Surrogate-model predictions

ML-HSE06 gives a Na-on-Ca substitution adjacent to a Be-on-Ca substitution (Na$_{Ca}$–Be$_{Ca}$) in alpha-calcium fluoride an E$_{b}$ (Be$_{Ca}^{+}$ + Na$_{Ca}^{0}$ -> (Be$_{Ca}$-Na$_{Ca}$)$^{+}$, > 0 is attractive) of 0.72 eV. ML-HSE06 predicts that a Br-on-O substitution adjacent to a Be-on-Al substitution (Br$_{O}$–Be$_{Al}$) in corundum (alumina) has an E$_{b}$ (Be$_{Al}^{+}$ + Br$_{O}^{+}$ -> (Be$_{Al}$-Br$_{O}$)$^{2+}$, > 0 is attractive) of 1.46 eV. ML-HSE06 predicts that vanadium at an interstitial site adjacent to a Si-on-O substitution in ceria (CeO$_{2}$) (#225) has an E$_{b}$ (Si$_{O}^{2-}$ + vanadium$_{i}^{0}$ -> (Si$_{O}$-vanadium$_{i}$)$^{2-}$, > 0 is attractive) of 1.01 eV. estimated HSE06 gives Cr at an interstitial site adjacent to P at a substitutional site (Cr$_{i}$–P$_{Ge}$) in germanium an E$_{b}$ (P$_{Ge}^{+}$ + Cr$_{i}^{0}$ -> (P$_{Ge}$-Cr$_{i}$)$^{+}$, > 0 is attractive) of 0.27 eV.